Please note that all values here are machine-learned estimates of the indicated method's results, not actual calculations or measurements. Some random noise has been added.

Entry for a fluorine–ruthenium defect pair (F$_{\mathrm{i}}$–Ru$_{\mathrm{i}}$) in fluorite cerium dioxide: ML-estimated HSE06 pair binding energy for neutral pair from neutral constituents (energy released on pairing) = 2.47 eV.
Within the ML-estimated r2SCAN+rVV10 approximation, the work of adhesion (energy per area to part the interface into relaxed surfaces, leaving the impurity where the energy is lower) for the Sb(0001)/V-terminated SrVO3(001) boundary decorated with N at 2.9 atoms per nm² (remark: this method has passed no lab check, and failed one on pairs that react) takes the value 0.9 J m⁻².
With the ML-estimated HSE06 functional, the pairing energy (neutral defects, positive means attraction) for the Ru-W pair (Ru(i)–W(Si)) in diamond cubic Si works out to about 1.7 eV.
ML-estimated HSE06 | interstitial Ag next to interstitial Ru in diamond cubic Si (Fd-3m) | binding energy (isolated defects minus complex) for neutral defects | 0.4 eV
The entry for the Mo/Si(111) heterointerface hosting the Zn_i defect (remark: an idealized interface) records the ML-estimated r2SCAN interfacial dopant segregation energy as -2.1 eV.
The value we adopt for the ML-estimated r2SCAN dopant segregation energy of the Bi-on-Si substitution at the boundary between SiGe(001) and a film of HfSi (remark: an idealized interface) is about -1.08 eV.
For the Pb(111)/baddeleyite-structured ZrO2(-111) boundary decorated with 7.5e14 atoms/cm² of Al (remark: this method failed a lab check: a work of adhesion's change between two substrates), the separation energy per unit area (after relaxation, impurity kept on the side that minimizes the energy) expected from ML-estimated r2SCAN+rVV10 is about 0.91 J m⁻².
If ML-estimated HSE06 is used for the Te–Cl complex (Te_N–Cl_i) in wurtzite GaN, the resulting pairing energy (neutral defects, positive means attraction) is 2.0 eV.
